Surrogate-model predictions for real and hypothetical materials (not calculations).

Co2NiGa2 in I4/mmm, (110) surface
functional: an ML model of the study of adsorption in HSE06+D4 (starting from r2SCAN's structures)
energy of adsorption of hydrogen from D4-corrected HSE06: -0.6 eV

AgMg2InSe4 (102) surface in I-42m, #121
functional: ML-RPBE
nitrogen adsorption energy calculated with the RPBE functional: 2.1 eV